According to ML-r²SCAN, CaPb3S4 (Pm-3m, cubic) has a conduction-band effective mass of 0.17 m0. At the ML-r2SCAN+rVV10 level, Y4OsF4 (C2/c, monoclinic) shows a conduction-band effective mass of 2.7 m0. According to ML-r²SCAN, Li6LaSeO10 (P-1, triclinic) has a conduction-band effective mass of 4 m0. At the ML-r2SCAN+U level, NiAlMo2O8 (P1, triclinic) shows a conduction-band effective mass of 8 m0. According to ML-r2SCAN+rVV10, La3AuGeS7 (P42/m) has a conduction-band effective mass of 0.9 m0. According to ML-r2SCAN+U, Ni2ScSbO6 (R3, rhombohedral) has a conduction-band effective mass of 0.5 m0. According to ML-r2SCAN+rVV10, Sr3HoAgS5 (R3, rhombohedral) has a conduction-band effective mass of 0.6 m0. At the ML-r2SCAN+rVV10 level, Ag4CuCl5 (R3m) shows a conduction-band effective mass of 0.3 m0.